amorphous Ge84Al12Ti4 oxide; an ML model of a learned potential; mass density (ρ): 3.13 g/cm3